Surrogate-model predictions for possibly hypothetical materials (not first-principles results).

amorphous Y35Ir35Hf30 oxide
functional: ML-r2SCAN+rVV10
remark: a learned potential made the glass
ΔEf: -3.04 eV atom⁻¹

amorphous tin-arsenic-selenium (15 at.% Sn, 6 at.% As and 79 at.% Se)
functional: ML-r2SCAN+rVV10
remark: a learned potential made the glass
ΔEf: -0.09 eV atom⁻¹

amorphous boron-tellurium-selenium (12 at.% B, 34 at.% Te and 54 at.% Se)
functional: ML-r2SCAN+rVV10
remark: a learned potential made the glass
ΔEf: -0.05 eV atom⁻¹

amorphous Al72Y20Si8 oxide
functional: ML-r2SCAN+rVV10
remark: a learned potential made the glass
ΔEf: -3.34 eV atom⁻¹

amorphous Hf30.8Zr3.4O60.5N5.3
functional: ML-r2SCAN+rVV10
remark: a learned potential made the glass
ΔEf: -3.55 eV atom⁻¹

a-Si0.49La0.33Zr0.18OxNy (N/(N+O) = 0.46)
functional: ML-r2SCAN+rVV10
remark: a learned potential made the glass
ΔEf: -2.47 eV atom⁻¹

amorphous Zr56B27Y17 oxide
functional: ML-r2SCAN+rVV10
remark: a learned potential made the glass
ΔEf: -3.45 eV atom⁻¹

amorphous Si57H27N16 at 2.341 g/cm³
functional: ML-r2SCAN+rVV10
remark: a learned potential made the glass
ΔEf: -0.11 eV atom⁻¹

amorphous Hf23.5La17.7O29.4N29.4
functional: ML-r2SCAN+rVV10
remark: a learned potential made the glass
ΔEf: -2.68 eV atom⁻¹

amorphous Ba16.7Si13B8.6La2.4O59.3
functional: ML-r2SCAN+rVV10
remark: a learned potential made the glass
ΔEf: -3.13 eV atom⁻¹

amorphous Na35.1Al22.5O24.6N17.8
functional: ML-r2SCAN+rVV10
remark: a learned potential made the glass
ΔEf: -1.81 eV atom⁻¹

amorphous Hf35.6Na5.3O29.5N29.5
functional: ML-r2SCAN+rVV10
remark: a learned potential made the glass
ΔEf: -2.59 eV atom⁻¹

amorphous Al19.3La18Hf4.6O44.2N14
functional: ML-r2SCAN+rVV10
remark: a learned potential made the glass
ΔEf: -2.99 eV atom⁻¹

amorphous Hf21.2Nb6.8Bi2.3Si2.3O67.4
functional: ML-r2SCAN+rVV10
remark: a learned potential made the glass
ΔEf: -3.35 eV atom⁻¹

amorphous Si65Pb35 oxide
functional: ML-r2SCAN+rVV10
remark: a learned potential made the glass
ΔEf: -2.53 eV atom⁻¹

amorphous barium-nickel-selenium (51 at.% Ba, 4 at.% Ni and 45 at.% Se)
functional: ML-r2SCAN+rVV10
remark: a learned potential made the glass
ΔEf: -1.74 eV atom⁻¹

amorphous germanium-antimony-tellurium (15 at.% Ge, 39 at.% Sb and 46 at.% Te)
functional: ML-r2SCAN+rVV10
remark: a learned potential made the glass
ΔEf: 0.06 eV atom⁻¹

amorphous iron-sodium-zirconium (50 at.% Fe, 27 at.% Na and 23 at.% Zr)
functional: ML-r²SCAN
remark: a learned potential made the glass
ΔEf: 0.22 eV atom⁻¹

amorphous As49Ag34Ga17
functional: ML-r2SCAN+rVV10
remark: a learned potential made the glass
ΔEf: 0.08 eV atom⁻¹

amorphous Ge25.7Ba4.2Zr3.1Si1.7O65.3
functional: ML-r2SCAN+rVV10
remark: a learned potential made the glass
ΔEf: -2.12 eV atom⁻¹

amorphous Al18.8B14.8Si10O28.2N28.2
functional: ML-r2SCAN+rVV10
remark: a learned potential made the glass
ΔEf: -1.96 eV atom⁻¹

amorphous germanium-nitrogen-tellurium (16 at.% Ge, 12 at.% N and 72 at.% Te)
functional: ML-r2SCAN+rVV10
remark: a learned potential made the glass
ΔEf: 0.05 eV atom⁻¹

amorphous Hf19.8Al7.6B5.4Y3.2O64
functional: ML-r2SCAN+rVV10
remark: a learned potential made the glass
ΔEf: -3.49 eV atom⁻¹

amorphous Y25.4Nb10.4O64.2
functional: ML-r2SCAN+rVV10
remark: a learned potential made the glass
ΔEf: -3.58 eV atom⁻¹

amorphous Ca19Si12.3Hf8.3O60.3
functional: ML-r2SCAN+rVV10
remark: a learned potential made the glass
ΔEf: -3.35 eV atom⁻¹

amorphous tungsten-silicon-phosphorus (44 at.% W, 28 at.% Si and 28 at.% P)
functional: ML-r²SCAN
remark: a learned potential made the glass
ΔEf: 0.02 eV atom⁻¹

amorphous iron-gallium-boron (77 at.% Fe, 5 at.% Ga and 18 at.% B)
functional: ML-r²SCAN
remark: a learned potential made the glass
ΔEf: 0.03 eV atom⁻¹

amorphous Ti15.7Si13.8Bi8.8O41.4N20.4
functional: ML-r2SCAN+rVV10
remark: a learned potential made the glass
ΔEf: -2.24 eV atom⁻¹

amorphous germanium-tellurium-selenium (14 at.% Ge, 18 at.% Te and 68 at.% Se)
functional: ML-r2SCAN+rVV10
remark: a learned potential made the glass
ΔEf: -0.04 eV atom⁻¹

amorphous niobium-zirconium-hydrogen (69 at.% Nb, 12 at.% Zr and 19 at.% H, mass density 2.088 g cm⁻³)
functional: ML-r2SCAN+rVV10
remark: a learned potential made the glass
ΔEf: 0.08 eV atom⁻¹

amorphous Ta12.3Si9.7La7.1Zr3.2O67.5
functional: ML-r2SCAN+rVV10
remark: a learned potential made the glass
ΔEf: -3.25 eV atom⁻¹

amorphous Si54Al46 oxynitride with 22% N
functional: ML-r2SCAN+rVV10
remark: a learned potential made the glass
ΔEf: -2.59 eV atom⁻¹